Within ML-r2SCAN, BaRu2Zn [Pmma, No. 51] is found to have a plasma frequency of 3.26 eV.

SrTaV2O8 [P-3m1, No. 164] was studied in ML-r2SCAN+U, where its plasma frequency equals 1.31 eV.

Ga5Ag6Bi2 [P4/mmm, No. 123] was studied in ML-r2SCAN, where its plasma frequency equals 6.11 eV.

CaMn4Ga [C2/m, No. 12] was studied in ML-r2SCAN, where its plasma frequency equals 2.26 eV.

Within ML-r2SCAN, Ca2PdCu2 [P4/nmm, No. 129] is found to have a plasma frequency of 4.21 eV.

La2Pd2Ge3 [P-31m] was studied in ML-r2SCAN, where its plasma frequency equals 3.27 eV.

LaThSi [P4/nmm, No. 129] was studied in ML-r2SCAN+rVV10, where its plasma frequency equals 3.30 eV.

La2Rh4GaSn3 [P-4m2, No. 115] was studied in ML-r2SCAN, where its plasma frequency equals 3.65 eV.

Within ML-r2SCAN+U, MgV8O20 [Pm, No. 6] is found to have a plasma frequency of 0.88 eV.

Within ML-r2SCAN, Ba2Ir6GaB [R-3m] is found to have a plasma frequency of 2.54 eV.

MgPd8Cu2 [C2/m, No. 12] was studied in ML-r2SCAN, where its plasma frequency equals 3.74 eV.

Within ML-r2SCAN, BiTiF [P4/nmm, No. 129] is found to have a plasma frequency of 3.62 eV.

Within ML-r2SCAN, SrSmAg4PtAu3 [R32] is found to have a plasma frequency of 4.03 eV.

Within ML-r2SCAN, Ti3Fe [Cmcm, No. 63] is found to have a plasma energy in r2SCAN of 2.51 eV.

VZnFe [P4/nmm] was studied in ML-r2SCAN, where its plasma frequency equals 3.80 eV.

Within ML-r2SCAN, Mg2SiGa2 [Amm2] is found to have a plasma frequency of 6.68 eV.

Ti2Ga7Fe2Cu [Cc] was studied in ML-r2SCAN, where its plasma frequency equals 1.91 eV.

ScNi6P4 [P-6m2] was studied in ML-r2SCAN, where its plasma frequency equals 3.10 eV.

YNiSn [Imma] was studied in ML-r2SCAN, where its plasma frequency equals 3.68 eV.

Within ML-r2SCAN+rVV10, Al2TmBi [P4/mmm] is found to have a plasma frequency of 6.41 eV.

PdSb [P6_3/mmc, No. 194] was studied in ML-r2SCAN, where its plasma frequency equals 6.81 eV.

Within ML-r2SCAN, NaAg2Te2 [P-3m1, No. 164] is found to have a plasma frequency of 3.04 eV.

Zr7B8N3 [P2_1/c, No. 14] was studied in ML-r2SCAN, where its plasma frequency equals 3.23 eV.

Ba6Te12PPd4 [P4/nmm, No. 129] was studied in ML-r2SCAN, where its plasma frequency equals 3.39 eV.

Within ML-r2SCAN, CaPd [Pm-3m, No. 221] is found to have a plasma frequency of 4.97 eV.

PdNi3S4 [Pm] was studied in ML-r2SCAN, where its plasma frequency equals 2.40 eV.

NiPtCu6 [P4/mmm, No. 123] was studied in ML-r2SCAN, where its plasma frequency equals 5.88 eV.

Within ML-r2SCAN, Mn2Zn4Rh3Au3 [P4/mmm, No. 123] is found to have a plasma frequency of 4.23 eV.

SmYGe6Au8O24 [P-4m2] was studied in ML-r2SCAN+U, where its plasma frequency equals 1.01 eV.

Mg3Mn6Cd2Ga8 [R3] was studied in ML-r2SCAN+rVV10, from the Fermi surface, where its mean plasma frequency equals 2.47 eV.

Sr5Ag5Zn2 [C2/m, No. 12] was studied in ML-r2SCAN, where its plasma frequency equals 3.47 eV.

Within ML-r2SCAN, Ta4MnSiB [Pnma] is found to have a plasma frequency of 2.29 eV.